Task: estimate the ML-r2SCAN+D4 result for C3O6N8 (P21212, No. 18).
Answer: estimated band gap 2.77 eV

Q: What does ML-HSE give for BaV12S16 (Cm, No. 8)?
A: The estimated band gap is 1.00 eV.

Q: What does ML-r²SCAN give for ordered LiIn0.5Al0.5 (F-43m, No. 216)?
A: The estimated band gap is 0.00 eV.

Q: What does ML-r2SCAN+U give for the (110) surface of SrW(PO4)2 (P-1) (from the bulk band edges)?
A: The ionization potential (IP) is 5.98 eV.

Q: What does ML-r2SCAN with HSE06 band edges give for interstitial H in Ba3Sc4O9 (R-3m) (in the growth that favours it most) (remark: further charges may be stable)?
A: The formation energy for E_F in the middle of the band gap is 0.93 eV.

Task: estimate the ML-r2SCAN+rVV10 result for V3K5(221) (Cmmm, No. 65).
Answer: γ_surf 0.23 J m-2

Task: estimate the ML-GGA-PBEsol result for the (100) surface of Fe4Rh4Pd5 (I4/m).
Answer: γ_surf 2.26 J m-2

Q: What does ML-r2SCAN+rVV10 give for melt-quenched amorphous HfSiAsTe (atomic ratio Hf:Si:As:Te = 21:56:14:9) (remark: a learned potential made the glass)?
A: The ΔE_f is -0.18 eV atom⁻¹.

Q: What does ML-r²SCAN give for the (10-1) surface of Ba2Cu2SiSe5 (C2/m)?
A: The γ_surf is 0.29 J m-2.

Task: estimate the ML-r²SCAN result for Pr2PdAg(001) (Pmm2, No. 25).
Answer: electron work function 2.77 eV

Task: estimate the ML-r²SCAN result for LaMg8Ir4 (I4/mmm).
Answer: rigidity modulus 41.8 GPa

Task: estimate the ML-r²SCAN result for a MoN contact to AlGaSb2(001).
Answer: interfacial energy -2.89 J m-2

Q: What does ML-r2SCAN+rVV10 with HSE06 band edges give for MgO(100) (Fm-3m) on a NdAlO3(10-14) (R-3c) substrate (remark: 4f levels left out)?
A: The VBO (MgO relative to NdAlO3) is 1.13 eV.

Q: What does ML-r²SCAN give for a ScAs contact to InAs(110)?
A: The interfacial energy is 0.73 J m-2.

Task: estimate the ML-r²SCAN result for MoAg3 (I4/mmm, No. 139).
Answer: estimated band gap 0.00 eV

Task: estimate the ML-r²SCAN result for amorphous W76Hf9Cu12La3 (remark: a learned potential made the glass; the modulus is about 15% above a fully relaxed glass's).
Answer: Young's modulus 165 GPa

Task: estimate the ML-r2SCAN+rVV10 result for C15H11FO (P-1, No. 2).
Answer: m_e* 6.0 m_e

Q: What does ML-RPBE give for Ge2IrO6(001) (Pmma, No. 51)?
A: The Cl adsorption energy (RPBE) is 1.09 eV.

Task: estimate the ML-DD-RSH-CAM result for the Se_{Cd} defect in CdZn2Se3 (Cc, No. 9) (remark: further charges may be stable).
Answer: (0/+) defect level above the top of the valence band 0.81 eV

Task: estimate the ML-r²SCAN result for CrRh2Ir (Amm2, No. 38).
Answer: estimated band gap 0.00 eV

Q: What does ML-GGA-PBEsol give for Hf2TiNi (Immm, No. 71)?
A: The rigidity modulus is 55 GPa.

Task: estimate the ML-r2SCAN with HSE06 band edges result for a PdSn contact to 6H-SiC(0001) (remark: this method failed a lab check).
Answer: Φ_Bn 1.29 eV

Q: What does ML-r2SCAN+rVV10 give for Pt4Si (P4/nmm)?
A: The estimated band gap is 0.00 eV.

Q: What does ML-r²SCAN give for the Co–Sn exchange defect in La3CoSn2 (Pnma, No. 62) (charge: 0)?
A: The total energy change on exchanging the positions of two nearby atoms is 1.53 eV.